Estimates from a network trained on simulations.

Calculations on C4H14N2O6P2Zn2 (P21/c) with ML-r2SCAN+rVV10 yield a shear modulus of 11.9 GPa.

Calculations on Ba3Cu2O(0001) surface (P-6m2, #187) with ML-DFT-r2SCAN yield a vacuum work function of 2.67 eV.

Calculations on an Al-on-Li substitution in LiCa2Zn2P3 (P-1, #2) (under the most favorable growth conditions for the defect) with ML-r2SCAN+rVV10 with HSE06 band edges (remark: further charges may be stable) yield an E_form (E_F at midgap) of 1.25 eV.

Calculations on the YSb/Si (111) contact, with Se segregation with ML-r2SCAN with HSE06 band edges (remark: this method failed a lab check) yield a Schottky barrier height for electrons of 0.43 eV.